Values estimated by a neural network for materials that may not exist (not simulated directly).

We ran ML-r2SCAN on Ba2ZnB6O12 (P-1) (calculated at 300 K) and found that its isotopically pure lattice thermal conductivity is 1.9 W m-1 K-1.
When Ga2SnTe4 (Cccm) (temperature: 300) is calculated with ML-r2SCAN+rVV10, the Tr(κ_L)/3 of the isotopically pure material at 300 K (BTE, r2SCAN functional) is 0.7 W m-1 K-1.
We ran ML-r2SCAN on Si2BP (Pna21) (calculated at 300 K) and found that its isotopically pure lattice thermal conductivity is 127 W m-1 K-1.
We ran ML-r2SCAN on NaYAg3Sc3Se8 (R-3m) (calculated at 300 K) and found that its isotopically pure lattice thermal conductivity is 0.8 W m-1 K-1.
We ran ML-r2SCAN on K2Zr(IO3)6 (R-3) (calculated at 300 K) and found that its isotopically pure lattice thermal conductivity is 1.1 W m-1 K-1.
When ZnMnO3 (P63cm) (at 300 K) is calculated with ML-r2SCAN+U, the isotopically pure lattice thermal conductivity is 13 W m-1 K-1.
When Y2SiO5 (Pnma) (temperature: 300) is calculated with ML-r2SCAN, the Tr(κ_L)/3 of the isotopically pure material at 300 K (BTE, r2SCAN functional) is 8 W m-1 K-1.
We ran ML-r2SCAN+rVV10 on Ba3Ga2As4 (C2/c) (calculated at 300 K) and found that its isotopically pure lattice thermal conductivity is 1.2 W m-1 K-1.
When TlMnCr2O8 (C2/m) (calculated at 300 K) is calculated with ML-r2SCAN+U, the isotopically pure lattice thermal conductivity is 1.3 W m-1 K-1.
When Mg4TeSe2S (I-42m) is calculated with ML-r2SCAN+rVV10, the Tr(κ_L)/3 of the isotopically pure material at 300 K (BTE, r2SCAN functional) is 11 W m-1 K-1.
When MgCeN2 (Pnma) (at 300 K) is calculated with ML-r2SCAN, the isotopically pure lattice thermal conductivity is 9 W m-1 K-1.
We ran ML-r2SCAN on Ba2HfGe3O12 (Immm) and found that its Tr(κ_L)/3 of the isotopically pure material at 300 K (BTE, r2SCAN functional) is 3.2 W m-1 K-1.
When ZnFe2O4 (R-3) is calculated with ML-r2SCAN, the Tr(κ_L)/3 of the isotopically pure material at 300 K (BTE, r2SCAN functional) is 7 W m-1 K-1.
We ran ML-r2SCAN+rVV10 on Al7Y2SeSiSb7 (P3m1) and found that its Tr(κ_L)/3 of the isotopically pure material at 300 K (BTE, r2SCAN functional) is 13 W m-1 K-1.
We ran ML-r2SCAN on Ca2MgS3 (P-1) (calculated at 300 K) and found that its isotopically pure lattice thermal conductivity is 4 W m-1 K-1.
We ran ML-r2SCAN on Ag2AuFeO4 (P-3m1) and found that its Tr(κ_L)/3 of the isotopically pure material at 300 K (BTE, r2SCAN functional) is 16 W m-1 K-1.